Machine-learning estimates, not calculations

Zr2Ni(211) (I4/mcm)/NiAl(110) (Pm-3m) by estimated r2SCAN+rVV10 => work of separation 3.4 J/m²
Fm-3m Na2S(110) on R-3m NiBr2(0001) by estimated r2SCAN+rVV10 => work of separation 0.3 J/m²
P4mm PbTiO3(100) on R-3m Ca2PI(10-14) by estimated r2SCAN+rVV10 => work of separation 1 J/m²
KLaO2(0001) (R-3m)/MoTe2(0001) (P6_3/mmc) by estimated r2SCAN+rVV10 => work of separation 0.2 J/m²
HoHg(110) (Pm-3m)/BaO2(110) (I4/mmm) by estimated r2SCAN+rVV10 (remark: this method failed a lab check: work of separation) => work of separation 2.7 J/m²
Ti6O(10-10) (P-31c)/Ga2O3(10-11) (R-3c) by estimated r2SCAN+rVV10 (remark: this method failed a lab check: work of separation) => work of separation 4.3 J/m²
Si(110) (Fd-3m)/K3OI(100) (Pm-3m) by estimated r2SCAN+rVV10 => work of separation 1.7 J/m²
LaZn(110) (Pm-3m)/GdAlO3(001) (Pnma) by estimated r2SCAN+rVV10 (remark: this method failed a lab check: work of separation) => work of separation 1.5 J/m²
SiC2N4(100) (Pn-3m)/Ca4Sb2O(001) (I4/mmm) by estimated r2SCAN+rVV10 => work of separation 0.7 J/m²
LaCuO3(10-14) (R-3c)/YPt2(110) (Fd-3m) by estimated r2SCAN+rVV10 => work of separation 3.5 J/m²
Os(0001) (P6_3/mmc)/V2C(111) (Pbcn) by estimated r2SCAN+rVV10 => work of separation 5.2 J/m²
PtSi(011) (Pnma)/BaS3(101) (P-42_1m) by estimated r2SCAN+rVV10 (remark: this method failed a lab check: work of separation) => work of separation 1.1 J/m²